crystal, space group, case, theory, remark, result
AgAcSe2, I4_1md, -, ML-DFT-r2SCAN, -, heat of formation -1.49 eV per atom
LiAlVF6, P42nm, -, ML-DFT-HSE06, -, heat of formation -3.42 eV per atom
Si/GaAs0.8125P0.1875 on GaAs(001), -, -, ML-HSE06 + spin-orbit coupling, this method failed a lab check, conduction band offset of the second layer with respect to the first layer 0.72 eV
Cs2F(01-12) slab, P-3m1, -, ML-DFT-r2SCAN, -, surface energy 0.07 J/m2
ThAl2SrO6, P4/nbm, -, ML-PBE0, -, static relative permittivity 21.8
Hf5Li3Rb3S13, C2, -, ML-DFT-r2SCAN, -, effective hole mass 1.19 m₀
CdHg2O2, R-3m, -, ML-DFT-r2SCAN, -, static relative permittivity 13.1
Ru(0001) on Ti2N(111) (anti-rutile structure), -, -, ML-r2SCAN+rVV10, this method failed a lab check, interfacial cleavage energy 4.12 J/m2
amorphous Co56Ta38Al6, -, -, ML-DFT-r2SCAN, a learned potential made the glass, formation energy per atom -0.01 eV per atom
"amorphous indium-germanium-tellurium-selenium (12 at.% In, 23 at.% Ge, 27 at.% Te and 38 at.% Se)", -, -, ML-r2SCAN with HSE06's shift, a learned potential made the glass; this method failed a lab check, estimated E_g (Tauc) 0.91 eV
Ca6HfO8, Fm-3m, Li on Ca's site, ML-DD-RSH-CAM, further charges may be stable, acceptor ionization energy (0/-) 2.15 eV
Pt5CuS8, F-43m, -, ML-DFT-PBEsol, -, intrinsic resistivity at 300 K 83 μΩ cm
"InAs0.75Sb0.25/InAs0.5P0.5 interface, strained to InP (001)", -, -, ML-HSE06 + spin-orbit coupling, this method failed a lab check, conduction band offset of the second layer with respect to the first layer 0.16 eV
TiSi/a-HfO2, -, -, ML-DFT-r2SCAN, a learned potential made the glass, unrelaxed W_sep 2.34 J/m2
Ca₆Ag₁₆N, Im3̄m, "nitrogen–silver anti-site defect pair, charge: 0", ML-DFT-r2SCAN, -, defect formation energy E_form of a closely spaced antisite pair 2.25 eV
Hf5Te3B, P63/mcm, (10-10) surface, ML-DFT-PBEsol, -, workfunction 3.89 eV